Machine-learning estimates, not calculations

Calculations on L21 Co2MnGe(100) on trigonal Ta2C(0001) with ML-r²SCAN+rVV10 yield a work of interfacial separation of 5.43 J/m².
With ML-r²SCAN+rVV10, we obtain for tetragonal Cu2ZnGeS4(110) on triclinic In4Sn3O12(100) a work of interfacial separation of 0.95 J/m².
Calculations on orthorhombic Pd3B(010) on tetragonal Mo5Ge3(101) with ML-r²SCAN+rVV10 yield a work of interfacial separation of 3.52 J/m².
With ML-r²SCAN+rVV10, we obtain for hexagonal Zr3Al3C5(0001) on rock-salt MgO(100) (remark: this method failed a lab check: work of separation) a work of interfacial separation of 1.22 J/m².
With ML-r²SCAN+rVV10, we obtain for tetragonal Mo5Ge3(110) on tetragonal V3B2(201) a work of interfacial separation of 4.61 J/m².
Calculations on Pm-3m Ni3Si(100) on Pnma PdGe(111) with ML-r²SCAN+rVV10 yield a work of interfacial separation of 3.93 J/m².
Calculations on body-centered tetragonal In(110) on tetragonal AgInSe2(101) with ML-r²SCAN+rVV10 (remark: this method failed a lab check: work of separation) yield a work of interfacial separation of 0.75 J/m².
With ML-r²SCAN+rVV10, we obtain for rhombohedral Ni3Se2(10-11) on monoclinic ZrSe3(001) (remark: this method failed a lab check: work of separation) a work of interfacial separation of 0.38 J/m².
With ML-r²SCAN+rVV10, we obtain for tetragonal Hf2Ge(101) on trigonal Ta2C(0001) a work of interfacial separation of 4.13 J/m².
With ML-r²SCAN+rVV10, we obtain for tetragonal VNi3(112) on orthorhombic RuB2(110) a work of interfacial separation of 4.73 J/m².
Calculations on tetragonal WB(001) on tetragonal SrNb4O6(001) with ML-r²SCAN+rVV10 yield a work of interfacial separation of 1.53 J/m².
Calculations on Au(111) on B-ended ScB2(0001) (aluminium diboride structure) with ML-r²SCAN+rVV10 (remark: this method has passed no lab check, and failed one on pairs that react) yield a work of separation (WoS) of 2.66 J/m².
With ML-r²SCAN+rVV10, we obtain for cubic FeRh(111) on trigonal Ni2In3(0001) a work of interfacial separation of 3.42 J/m².
Calculations on Cu(001) deposited on MoC(10−10) with ML-r²SCAN+rVV10 (remark: this method has passed no lab check, and failed one on pairs that react) yield a work of separation (WoS) of 3.77 J/m².
With ML-r²SCAN+rVV10, we obtain for orthorhombic CaAg(001) on cubic ThN(100) a work of interfacial separation of 1.33 J/m².
With ML-r²SCAN+rVV10, we obtain for orthorhombic Ti6Ge5(110) on tetragonal CuGaS2(103) (remark: this method failed a lab check: work of separation) a work of interfacial separation of 2.44 J/m².
Calculations on cubic TiW(110) [bcc (110)] on orthorhombic Cu2SnTe3(121) with ML-r²SCAN+rVV10 yield a work of interfacial separation of 2.57 J/m².
Calculations on hexagonal Tb(10-11) on L21 Co2FeAl(111) with ML-r²SCAN+rVV10 yield a work of interfacial separation of 3.97 J/m².
With ML-r²SCAN+rVV10, we obtain for Sb(0001) on TiSi-ended Ti5Si3(10−11) (Mn5Si3 structure) (remark: this method has passed no lab check, and failed one on pairs that react) a work of separation (WoS) of 1.55 J/m².
With ML-r²SCAN+rVV10, we obtain for orthorhombic TlI(001) on hexagonal BeO(10-10) a work of interfacial separation of 0.46 J/m².
With ML-r²SCAN+rVV10, we obtain for rhombohedral Bi3Se4(0001) on kagome CoSn(10-10) a work of interfacial separation of 1.51 J/m².
With ML-r²SCAN+rVV10, we obtain for trigonal SiO2(01-11) on trigonal CaMg2Bi2(0001) a work of interfacial separation of 1.79 J/m².
With ML-r²SCAN+rVV10, we obtain for P-62m TaN(10-10) on P63mc InN(10-10) (remark: this method failed a lab check: work of separation) a work of interfacial separation of 2.89 J/m².
Calculations on hexagonal Cr2AlC(0001) on tetragonal TiAl(101) with ML-r²SCAN+rVV10 yield a work of interfacial separation of 5.33 J/m².
With ML-r²SCAN+rVV10, we obtain for R-3m KLaTe2(10-11) on P42/mnm MgF2(101) a work of interfacial separation of 0.38 J/m².
Calculations on orthorhombic CaCl2(010) on rhombohedral BaGeF6(10-10) with ML-r²SCAN+rVV10 yield a work of interfacial separation of 0.33 J/m².
With ML-r²SCAN+rVV10, we obtain for tetragonal Mo5Ge3(110) on fcc Pd(111) a work of interfacial separation of 4.39 J/m².
With ML-r²SCAN+rVV10, we obtain for bcc Na(111) on tetragonal HfSiS(001) a work of interfacial separation of 0.61 J/m².
Calculations on R-3 NaBiO3(0001) on R-3m SnSb2Te4(0001) with ML-r²SCAN+rVV10 yield a work of interfacial separation of 0.3 J/m².
With ML-r²SCAN+rVV10, we obtain for tetragonal Sn(110) on cubic CuI(110) (remark: this method failed a lab check: work of separation) a work of interfacial separation of 0.54 J/m².
With ML-r²SCAN+rVV10, we obtain for orthorhombic CoGe2(111) on α-Al(100) a work of interfacial separation of 2.2 J/m².
With ML-r²SCAN+rVV10, we obtain for P4/mbm YB4(100) on Pnma BaH2(001) (remark: this method failed a lab check: work of separation) a work of interfacial separation of 2.5 J/m².